Estimates for ideal, clean interfaces

When Pm-3m VTc(110) on R-3m CdCN2(11-20) is calculated with estimated r2SCAN+rVV10 (remark: this method failed a lab check: work of separation), the interface separation energy is 2 J/m^2. We ran estimated r2SCAN+rVV10 on a film of cubic Pd (100) on orthorhombic SrSn (001) and found that its interface separation energy is 2.6 J/m^2. When a film of cubic Au (111) on rhombohedral BaSnF₆ (011̄2) is calculated with estimated r2SCAN+rVV10 (remark: this method failed a lab check: work of separation), the interface separation energy is 0.4 J/m^2. When Pm-3m NbIr3(110) on Pm-3m LaZn(100) is calculated with estimated r2SCAN+rVV10, the interface separation energy is 4.5 J/m^2.